Calculated results with some random noise added

approximate HSE06 run on wurtzite GaN, carbon on the nitrogen site paired with a vacancy on the nitrogen site finished: binding energy (positive if they attract) (between neutral defects) = 2.91 eV
approximate HSE06 run on β-Ga2O3 (C2/m), Ca on Ga's site next to In on Ga's site finished: fixed-charge binding energy (q = 0) = -0.22 eV
approximate HSE06 run on monoclinic HfO2, Mg occupying one Hf site and Zr on the Hf sublattice side by side finished: binding energy of the pair in charge state 0 = 0.11 eV
approximate HSE06 run on α-Al2O3, C on the Al sublattice adjacent to Ga at a site normally held by Al finished: binding energy (attraction positive) for C_Al(+2) + Ga_Al(0) → C_Al–Ga_Al(+2) = 0.29 eV
approximate HSE06 run on Si-I, In_Si-C_i pair finished: binding energy of the complex formed via In_Si(-1) + C_i(+1) → In_Si–C_i(0) = 1.53 eV
approximate HSE06 run on 4H-SiC, vacant C site beside Sc substituting for Si finished: E_B (neutral) = 3.98 eV